Approximate values: calculated results with some random noise added.

In the approximate DFT-HSE06 description of antimony diffusing interstitially in rutile tin(IV) oxide (+5 charge state) (remark: In r2SCAN a form with the displaced host atom further from the guest, or the host further rearranged, lies up to 0.4 eV below the lowest compact form), the migration barrier along [0 0 1] is 2.0 eV.
In approximate DFT-HSE06, the E(solute at interface) − E(solute in bulk In0.5Ga0.5P) associated with N in place of P at the interface of In0.5Al0.5P on In0.5Ga0.5P(001) (1.55×10¹⁴ per cm²) is -0.65 eV.
For Mg on Al's site next to Mg on Al's site in alpha-Al2O3 (R-3c), we find the approximate DFT-HSE06 (+1/0) level relative to the valence band maximum to be 0.2 eV.
Estimated E(solute at interface) − E(solute in bulk GaAs) for scandium substituted for gallium or indium at the interface between In0.25Ga0.75As and the GaAs(001) substrate (at a coverage of 1.56 × 10¹⁴ atoms cm⁻²) (approximate DFT-HSE06): -0.31 eV.
